# Approximate values from a learned model for possibly hypothetical materials (not first-principles results)

SnInIr3 in R-3m, no. 166, (11-23) face
functional: ML-DFT (r2SCAN)
work function: 4.72 eV

CuLuTe2 in P3m1, no. 156
functional: ML-DFT (r2SCAN)
shear modulus: 26.7 GPa

CrMgSi in P4/nmm, no. 129
functional: ML-DFT (r2SCAN)
energy of formation: -0.11 eV per atom

Sc2ZrTe4 in C2/m
functional: ML-DFT (r2SCAN)
plasma frequency: 1.14 eV